Estimates for ideal, clean interfaces

tetragonal Hf₅Te₄(110) on tetragonal TiAl₃(001)
functional: estimated r²SCAN+rVV10
work of separation: 1.9 J/m^2

Cu(001)/BeO(101̄0) (wurtzite type) interface
functional: estimated r²SCAN+rVV10
remark: this method failed a lab check: a work of adhesion's change between two substrates
work of separation: 0.7 J/m^2

anti-ThCr2Si2-type La₂BiO₂(101) on cubic RuAl(111)
functional: estimated r²SCAN+rVV10
work of separation: 2.7 J/m^2

Pm-3m LaPb3(110) on I4/mmm Pt2Si(100)
functional: estimated r²SCAN+rVV10
work of separation: 2.2 J/m^2

fcc Cu(110) on rhombohedral CuRhO₂(101̄4)
functional: estimated r²SCAN+rVV10
remark: this method failed a lab check: work of separation
work of separation: 2.4 J/m^2

orthorhombic Sr₃P₄(110) on cubic VFeSb(100)
functional: estimated r²SCAN+rVV10
work of separation: 1.8 J/m^2

P42/mnm TaO2(100) on Fd-3m ScNi2(100)
functional: estimated r²SCAN+rVV10
work of separation: 2.7 J/m^2

P6/mmm YCu5(11-21) on R-3m PdCoO2(0001)
functional: estimated r²SCAN+rVV10
work of separation: 4.4 J/m^2

Au(001) on PtSi(111) (MnP structure)
functional: estimated r²SCAN+rVV10
remark: this method has passed no lab check, and failed one on pairs that react
work of separation: 2.4 J/m^2

cubic Ca₃BiN(110) on orthorhombic ScAlO₃(100)
functional: estimated r²SCAN+rVV10
work of separation: 1.3 J/m^2

Fd-3m Bi2Ru2O7(100) on P4/mbm RbAlF4(001)
functional: estimated r²SCAN+rVV10
remark: this method failed a lab check: work of separation
work of separation: 0.7 J/m^2

Pt3Sn(111) on Mo2N(001) (anti-anatase structure)
functional: estimated r²SCAN+rVV10
remark: this method has passed no lab check, and failed one on pairs that react
work of separation: 3.2 J/m^2